ML estimates for real and hypothetical materials (not simulated directly)

ML-r2SCAN meta-GGA run on Ca2MgSe3 (Immm), (011) surface finished: E_surf = 0.57 J/m2
ML-r2SCAN meta-GGA run on YAu2Si2 (I4/mmm) (remark: without LO-TO splitting) finished: highest Γ-point phonon frequency = 476 cm-1
ML-r2SCAN meta-GGA run on ordered Hf0.625Zr4.375ZnBi3 (C2/m, monoclinic) finished: Drude plasma energy ħΩ_p = 1.97 eV
ML-r2SCAN meta-GGA run on SrScNF2 (P3m1) finished: optical permittivity ε_opt = 3.95